Surrogate-model predictions

{"formula": "corundum (Al2O3)", "case": "Fe-on-Al substitution next to Ca at a site normally held by Al", "xc": "estimated HSE06", "remark": "shallow levels aren't counted", "charge transition level (+1/0) below the conduction band minimum [eV]": 7.14}
{"formula": "α-quartz SiO2", "case": "phosphorus on the silicon site paired with a sodium atom at an interstitial site", "xc": "estimated HSE06", "remark": "shallow levels aren't counted", "+2/0 charge-state transition energy above the VBM [eV]": 4.39}
{"formula": "diamond cubic Si", "sg": "Fd-3m", "case": "Pt_Si-Cl_i pair", "xc": "ML-predicted HSE06", "remark": "shallow levels aren't counted", "transition level below conduction band (0/-1) [eV]": 0.21}
{"formula": "monoclinic HfO2", "sg": "P21/c", "case": "single Cr interstitial and Mg at a site normally held by Hf on neighbouring sites", "xc": "ML-predicted HSE06", "remark": "shallow levels aren't counted", "distance of the 0/-1 level below the conduction band [eV]": 2.24}
{"formula": "bixbyite In2O3", "sg": "Ia-3", "case": "Mn on In's site next to interstitial vanadium (V, which isn't a vacancy)", "xc": "surrogate HSE", "binding energy (positive if they attract) (between neutral defects) [eV]": 0.68}
{"formula": "wurtzite AlN", "case": "Be replacing an Al atom next to a Sb_Al substitution", "xc": "ML-estimated HSE06", "binding energy (positive if they attract) (Fermi level at the valence band's top) [eV]": 0.24}
{"formula": "monoclinic Ga2O3", "case": "Be on Ga's site next to interstitial Mn", "xc": "ML-estimated HSE06", "remark": "shallow levels aren't counted", "(0/-1) level measured from the valence band maximum [eV]": 4.17}
{"formula": "wurtzite ZnO", "sg": "P63mc", "case": "interstitial H next to interstitial Zn", "xc": "ML-predicted HSE06", "remark": "shallow levels aren't counted", "+3/+1 thermodynamic level (from VBM) [eV]": 2.21}
{"formula": "monoclinic ZrO2", "sg": "P21/c", "case": "Ge_Zr-Be_i pair", "xc": "ML-estimated HSE06", "binding energy for Ge_Zr(-2) + Be_i(+2) → Ge_Zr–Be_i(0) [eV]": 1.85}
{"formula": "wurtzite GaN", "case": "substitutional Y on the Ga site paired with Sr on the Ga sublattice at nearest-neighbour distance", "xc": "ML-predicted HSE06", "binding energy evaluated at mid-gap [eV]": -0.06}